Estimates for ideal, clean interfaces

* film of tetragonal PtS (110) on cubic antiperovskite Ca₃PN (100): ML-r2SCAN+rVV10 ideal work of separation (W_sep) 1.83 J/m^2
* film of orthorhombic ZrPtGe (100) on rock-salt InTe (100): ML-r2SCAN+rVV10 ideal work of separation (W_sep) 2.27 J/m^2
* film of tetragonal Ca₄As₂O (101) on cubic Ge (111): ML-r2SCAN+rVV10 ideal work of separation (W_sep) 1.26 J/m^2
* film of delafossite PtCoO₂ (0001) on trigonal Ge₂As₂Te₅ (0001): ML-r2SCAN+rVV10 (remark: this method failed a lab check: work of separation) ideal work of separation (W_sep) 3.08 J/m^2
* film of 1T-PtTe₂ (0001) on β-W (100): ML-r2SCAN+rVV10 ideal work of separation (W_sep) 2.53 J/m^2
* film of monoclinic TaSe₃ (001) on cubic LaH₂ (110): ML-r2SCAN+rVV10 ideal work of separation (W_sep) 1.69 J/m^2
* film of monoclinic TaAs₂ (10-1) on rhombohedral NiCl₂ (0001): ML-r2SCAN+rVV10 (remark: this method failed a lab check: work of separation) ideal work of separation (W_sep) 0.24 J/m^2
* V (110) deposited on C49-structured TiSi₂ (001): ML-r2SCAN+rVV10 (remark: this method has passed no lab check, and failed one on pairs that react) separation work 4.16 J/m^2
* Im-3m Cs(110) on R-3m Sr2NI(0001): ML-r2SCAN+rVV10 (remark: this method failed a lab check: work of separation) ideal work of separation (W_sep) 0.36 J/m^2
* film of cubic CsBr (110) on cubic RbH (100): ML-r2SCAN+rVV10 ideal work of separation (W_sep) 0.29 J/m^2
* I4/mmm In(101) on R-3m Sr3V2O8(0001): ML-r2SCAN+rVV10 (remark: this method failed a lab check: work of separation) ideal work of separation (W_sep) 0.54 J/m^2
* F-43m GaAs(100) on R-3m NaInS2(10-14): ML-r2SCAN+rVV10 ideal work of separation (W_sep) 0.71 J/m^2
* film of cubic Ir (111) on CrB-type TaB (111): ML-r2SCAN+rVV10 ideal work of separation (W_sep) 5.42 J/m^2
* film of NaTl-type LiGa (100) on trigonal TiSe₂ (0001): ML-r2SCAN+rVV10 ideal work of separation (W_sep) 0.82 J/m^2
* film of tetragonal SrNb₄O₆ (001) on tetragonal Pb₂ZrTiO₆ (110) [perovskite (100)]: ML-r2SCAN+rVV10 (remark: this method failed a lab check: work of separation) ideal work of separation (W_sep) 2.96 J/m^2
* film of tetragonal MoO₂ (100) on hexagonal Zr (0001): ML-r2SCAN+rVV10 ideal work of separation (W_sep) 3.96 J/m^2